Calculated results with some random noise added

θ-Al2O3, nearest-neighbour pair of F at a site normally held by O and F at a site normally held by O | approximate HSE06 | binding energy of the complex formed via F_O(-1) + F_O(0) → F_O–F_O(-1) 1.28 eV
polar orthorhombic HfO2, substitutional C on the O site as a nearest neighbour of one C atom in place of a host O atom | approximate HSE06 (remark: a level of C_O–C_O may be missing) | binding energy of the complex formed via C_O(+1) + C_O(+1) → C_O–C_O(+2) 5.84 eV
wurtzite GaN, beryllium at a gallium site next to manganese substituting for gallium | approximate HSE06 | binding energy of the complex formed via Be_Ga(-1) + Mn_Ga(+2) → Be_Ga–Mn_Ga(+1) 1.39 eV
monoclinic ZrO2, germanium on the zirconium site paired with a missing oxygen atom | approximate HSE06 | pair binding energy for a Fermi level at mid-gap 0.93 eV
bixbyite In2O3, complex of aluminum replacing an indium atom and zinc substituting for indium | approximate HSE06 | binding energy (positive if they attract) (between neutral defects) -0.11 eV
β-Ga2O3 (C2/m), Sn on Ga's site next to Zr on Ga's site | approximate HSE06 | charge-neutral pair binding energy 0.3 eV
silicon, Au_Si substitution paired with a vacant Si site | approximate HSE06 | binding energy (positive if they attract) (Au_Si(-1) + v_Si(0) → Au_Si–v_Si(-1)) 4.27 eV
cubic BN, Mg on the B site paired with a vacancy on the N site | approximate HSE06 (remark: v_N can rearrange into a lower defect) | neutral complex dissociation energy 7.88 eV
3C-SiC, P on Si's site next to a vacancy of C | approximate HSE06 | energy gain upon P_Si(+1) + v_C(0) + e⁻ → P_Si–v_C(0) 1.25 eV
C (Fd-3m), Be on C's site next to Si on C's site | approximate HSE06 | pair binding energy at total charge -1 0.43 eV
w-AlN, Zr_Al-V_N pair | approximate HSE06 | binding energy (attraction positive) for Zr_Al(+1) + v_N(0) → Zr_Al–v_N(+1) 1.78 eV
zinc-blende SiGe (F-43m), nearest-neighbor pair of Sn on the Ge site and substitutional Ga on the Si sublattice, an ordered alloy | approximate HSE06 (remark: Sn_Ge(0) can rearrange into a lower defect) | binding energy evaluated at mid-gap -0.04 eV
InGaZnO4 (P2/m), Sn_Ga-V_Zn complex, an ordered alloy | approximate HSE06 | defect-pair binding energy for Sn_Ga(+1) + v_Zn(-2) → Sn_Ga–v_Zn(-1) 1.17 eV
α-quartz SiO2 (P3221), nearest-neighbor pair of F in place of one O atom and As replacing a Si atom | approximate HSE06 | pair binding energy at total charge -2 0.65 eV
2H-MoS2 (P63/mmc), V_S-V_S pair | approximate HSE06 (remark: v_S–v_S(-3) has its parts in two layers) | binding energy (positive if they attract) (v_S(-2) + v_S(-1) → v_S–v_S(-3)) 0.09 eV
HfZrO4 (Pc), nearest-neighbour configuration of a single O vacancy and the V_O defect, an ordered alloy | approximate HSE06 | binding energy (positive if they attract) (v_O(+1) + v_O(+1) → v_O–v_O(+2)) -0.49 eV